Machine-learning estimates for real and hypothetical materials (not first-principles results).

With ML-r2SCAN+U+rVV10, we obtain for C6H8CaKN3O10 (P2/c) an electron effective mass of 7.5 m_e.

With ML-r2SCAN+rVV10, we obtain for Cs6Bi4I3Br3Cl12 (P2/m) an electron effective mass of 0.54 m_e.

With ML-r2SCAN+rVV10, we obtain for MgGaAlTe3Se (P1) an electron effective mass of 0.43 m_e.

Calculations on TiBr4 (P-3m1) with ML-r2SCAN+rVV10 yield an electron effective mass of 5.5 m_e.

Calculations on Tl2UPu2S6 (thallium uranium plutonium sulfide) (C2/m) with ML-HSE06 with spin-orbit coupling where it matters, over all directions yield an electron effective mass of 5.7 m_e.

Calculations on FeGeVO5 (C2) with ML-DFT-r2SCAN yield an electron effective mass of 7.2 m_e.

With ML-DFT-r2SCAN, we obtain for NaIF4 (C2/c) an electron effective mass of 2.19 m_e.

With ML-r2SCAN+rVV10, we obtain for SrAuYTe3 (strontium gold yttrium telluride) (Cmcm) an electron effective mass of 0.63 m_e.

Calculations on SrGe2O3 (C2/m) with ML-r2SCAN+rVV10 yield an electron effective mass of 0.78 m_e.

Calculations on Li3AsO4 (P2/c) with ML-DFT-r2SCAN yield an electron effective mass of 0.62 m_e.

With ML-r2SCAN+U+rVV10, we obtain for Rb2PbVCl6 (rubidium lead vanadium chloride) (P-3m1) an electron effective mass of 1.53 m_e.

Calculations on C26H20Y2F8N8Pu (P-1) with ML-r2SCAN+rVV10 yield an electron effective mass of 28 m_e.

Calculations on Li2TiWO6 (lithium titanium tungsten oxide) (R3) with ML-DFT-r2SCAN yield an electron effective mass of 2.58 m_e.

With ML-DFT-r2SCAN, we obtain for Nb3SbAs4O16 (P21/c) an electron effective mass of 3.1 m_e.

Calculations on Na2CeAsSe4 (P2/m) with ML-r2SCAN+rVV10 yield an electron effective mass of 0.39 m_e.

Calculations on C20H24BrClO3 (P1) with ML-r2SCAN+rVV10 yield an electron effective mass of 9.2 m_e.